Estimates for ideal, clean interfaces

Task: estimate the estimated r2SCAN+rVV10 result for the monoclinic TiO (20-1)/tetragonal KGa₃ (112) interface (remark: this method failed a lab check: work of separation).
Answer: ideal work of separation 1.61 J/m^2

Task: estimate the estimated r2SCAN+rVV10 result for the hexagonal LaZn₅ (11-21)/monoclinic Nb₂Se (001) interface.
Answer: ideal work of separation 1.49 J/m^2

Q: What does estimated r2SCAN+rVV10 give for the face-centered cubic Pt (100)/cubic ZrRu (110) interface?
A: The ideal work of separation is 5.6 J/m^2.

Q: What does estimated r2SCAN+rVV10 give for the monoclinic PbTi₃O₇ (001)/rhombohedral MgAl₂Se₄ (0001) interface?
A: The ideal work of separation is 0.4 J/m^2.

Task: estimate the estimated r2SCAN+rVV10 result for the NiAs-type RhTe (10-10)/α-GaF₃ (10-14) interface (remark: this method failed a lab check: work of separation).
Answer: ideal work of separation 0.37 J/m^2

Q: What does estimated r2SCAN+rVV10 give for the cubic LiZn (100)/face-centered cubic Au (110) interface?
A: The ideal work of separation is 2.51 J/m^2.

Q: What does estimated r2SCAN+rVV10 give for P63/mmc Ti2AlC(0001) on R-3m Bi2Te3(0001) (remark: this method failed a lab check: work of separation)?
A: The ideal work of separation is 2.63 J/m^2.

Task: estimate the estimated r2SCAN+rVV10 result for the bct In (001)/H-phase Ti₂AlN (0001) interface.
Answer: ideal work of separation 3.03 J/m^2

Q: What does estimated r2SCAN+rVV10 give for P213 RhSi(100) on Fm-3m LuN(100) (remark: this method failed a lab check: work of separation)?
A: The ideal work of separation is 2.24 J/m^2.

Q: What does estimated r2SCAN+rVV10 give for the tetragonal ZrH₂ (101)/face-centered cubic Au (111) interface?
A: The ideal work of separation is 2.27 J/m^2.

Q: What does estimated r2SCAN+rVV10 give for the tetragonal ZnF₂ (100)/cubic LaAlO₃ (110) interface?
A: The ideal work of separation is 2.07 J/m^2.

Q: What does estimated r2SCAN+rVV10 give for the rutile-type IrO₂ (100)/orthorhombic ZnGeN₂ (010) interface (remark: this method failed a lab check: work of separation)?
A: The ideal work of separation is 2.24 J/m^2.

Q: What does estimated r2SCAN+rVV10 give for the cubic ZnTe (110)/pyrochlore Gd₂Sn₂O₇ (110) interface?
A: The ideal work of separation is 0.39 J/m^2.

Task: estimate the estimated r2SCAN+rVV10 result for the cubic LuRh₂ (111)/face-centered cubic Pt (111) interface.
Answer: ideal work of separation 4.61 J/m^2

Q: What does estimated r2SCAN+rVV10 give for the hexagonal Ta₂GaC (0001)/zircon-type HfSiO₄ (101) interface (remark: this method failed a lab check: work of separation)?
A: The ideal work of separation is 1.71 J/m^2.

Task: estimate the estimated r2SCAN+rVV10 result for Fm-3m Pt(111) on R-3c IrF3(0001) (remark: this method failed a lab check: work of separation).
Answer: ideal work of separation 1.92 J/m^2